Surrogate-model predictions

## zinc blende indium monophosphide [F-43m], C interstitial migration, q=-2
estimated r²SCAN results
migration barrier: 1.25 eV

## zinc blende SiGe, Co–Ta complex (Co_i–Ta_Ge), alloy with ordered site occupancy
ML-HSE06 results
remark: shallow levels aren't counted
(+1/0) donor level above the valence band: 0.94 eV

## LaAlO3 [R-3c], N migration by the interstitial mechanism, rhombohedral, charge -1
surrogate r²SCAN results
migration barrier: 1.32 eV

## hexagonal lanthanum sesquioxide [P-3m1], O-vacancy-assisted migration of O-site P, q=-1
estimated r²SCAN results
migration barrier: 2.63 eV

## 3C-SiC [F-43m], O on C's site next to Ti on C's site
ML-estimated HSE06 results
remark: shallow levels aren't counted
(+1/0) donor level below the conduction band: 0.44 eV

## C-type yttrium sesquioxide, Li–Hf complex (Li_Y–Hf_Y)
ML-estimated HSE06 results
remark: shallow levels aren't counted
(+1/0) donor level above the valence band: 0.98 eV

## Cu2O [Pn-3m], Cd on Cu's site next to interstitial Cl
estimated HSE06 results
E_bind ((Cd_Cu-Cl_i)^{+1} formed from Cd_Cu^{+1} + Cl_i^{0}, energy released on pairing): 0.3 eV

## monoclinic hafnium(IV) oxide [P2_1/c], Cu–Be complex (Cu_i–Be_Hf)
ML-predicted HSE06 results
E_bind ((Be_Hf-Cu_i)^{-3} formed from Be_Hf^{-2} + Cu_i^{-1}, energy released on pairing): 0.76 eV